Surrogate-model predictions for known or invented materials:

AlGaN2 (0001) contacted by Re by ML-r²SCAN → interfacial energy 2.23 J m⁻²
β-Ga2O3 (100) contacted by AgZn by ML-r²SCAN → interfacial energy 0.94 J m⁻²